* amorphous Si84Hf16 oxynitride with 69% N: ML-r²SCAN+rVV10 (remark: a learned potential made the glass) mass density (ρ) 4.1 g cm⁻³
* VTe2/single-layer HfSe2 junction: ML-r²SCAN+rVV10 with HSE06 band edges (remark: this method failed a lab check) Schottky barrier to the conduction band 0.3 eV
* amorphous Y51Si39Ta10 oxide: ML-r²SCAN+rVV10 (remark: a learned potential made the glass) mass density (ρ) 4.6 g cm⁻³
* BeTiN2 in I41/amd: ML-DFT (r2SCAN) CBM effective mass 0.3 mₑ
* monoclinic Cs2Ti6O13 in C2/m, No. 12: ML-DFT (r2SCAN) CBM effective mass 5 mₑ
* triclinic MgCu2H4F2 in P1, No. 1: ML-DFT (r2SCAN) static k value 8
* ScN4H2O4·2H2O in P21/c: ML-r²SCAN+rVV10 predicted VBM–CBM gap 3.2 eV
* rhombohedral TlBr2Cl in R3m, No. 160: ML-hybrid DFT (HSE06) predicted VBM–CBM gap 2.3 eV
* Ho3Sc5S12 in P-1: ML-hybrid DFT (HSE06) (remark: without LO-TO splitting) highest phonon wavenumber at q = 0 (without LO–TO splitting) 374 cm⁻¹
* LaAg3Zn2 in P6/mmm, (20-21) surface: ML-r²SCAN+rVV10 surface energy 1.2 J/m²
* LaP (100) [Fm-3m] covered by MnPt (110) [P4/mmm]: ML-r²SCAN+rVV10 (remark: this method failed a lab check) work of separation W_sep 2.2 J/m²
* AuSn on InGaP2(110): ML-r²SCAN with HSE06 band edges (remark: this method failed a lab check) Schottky barrier to the conduction band 1.0 eV
* tetragonal BaLaPt2 in P4/mmm, No. 123: ML-DFT (r2SCAN) bulk modulus 65 GPa
* orthorhombic Ba2Pt4Pd5 in Cmcm, No. 63: ML-DFT (r2SCAN) shear modulus μ 46 GPa
* trigonal Mg4Cd2SeS5 in P3m1, No. 156: ML-DFT (r2SCAN) CBM effective mass 0.25 mₑ
* trigonal CoNi6Sn6Bi2 in P-3m1, No. 164: ML-DFT (r2SCAN) predicted VBM–CBM gap 0.0 eV
* tetragonal TiCu2Pd3 in I41/amd, No. 141: ML-DFT (r2SCAN) formation enthalpy -0.4 eV per atom
* cubic Y3P4 in I-43d, No. 220: ML-r²SCAN, quasi-harmonic to first order r2SCAN-calculated average linear thermal expansivity at room temperature 13 ppm/K
* TaS2/InP (001): ML-DFT (r2SCAN) γ_int 0.3 J/m²
* hexagonal Y3Sc9Ni2Pd12 in P-62c, No. 190: ML-DFT (r2SCAN) predicted VBM–CBM gap 0.0 eV
* NaSr2ReO6 in P21/c, (10-3) surface: ML-RPBE RPBE adsorption energy of H -0.7 eV
* Ta2C (0001) [P-3m1] deposited on MgTe (100) [F-43m]: ML-r²SCAN+rVV10 with HSE06 band edges (remark: this method failed a lab check) Schottky barrier to the conduction band 1.4 eV
* hexagonal KCuPtS3 in P63/mcm, No. 193, temperature: 300: ML-DFT (r2SCAN) isotopically pure average lattice thermal conductivity at room temperature (r2SCAN, BTE) 4 W/m-K
* rhombohedral K4MgTi3S8 in R-3m, No. 166: ML-DFT (r2SCAN) predicted VBM–CBM gap 0.0 eV
* hexagonal Hf in P63/mmc, No. 194, dilute-limit Fe incorporation: ML-DFT (r2SCAN) heat of solution with respect to the pure elemental solute 1.1 eV
* hexagonal BAs in P63mc, No. 186, (21-30)-oriented surface, from the bulk band edges: ML-DFT (r2SCAN) ionization potential 4.7 eV
* monoclinic Th3Ca2B in Pm, No. 6, (11-2)-oriented surface: ML-DFT (r2SCAN) work function φ 3.0 eV
* GdScO3 in Ibca: ML-r²SCANh (remark: without LO-TO splitting) highest phonon wavenumber at q = 0 (without LO–TO splitting) 643 cm⁻¹
* rhombohedral CsAsO3 in R3c, No. 161, (11-26)-oriented surface: ML-DFT (r2SCAN) surface energy 0.2 J/m²
* amorphous Zr45Si33Hf22 oxide: ML-r²SCAN+rVV10 (remark: a learned potential made the glass) Young's modulus (Y) 109 GPa
* NbNi3Se5 in P-3: ML-hybrid DFT (HSE06) predicted VBM–CBM gap 0.0 eV
* Si35Mg3O39.6N22.3 glass: ML-hybrid DFT (HSE06) (remark: a learned potential made the glass) predicted Eg (with band tails) 4.6 eV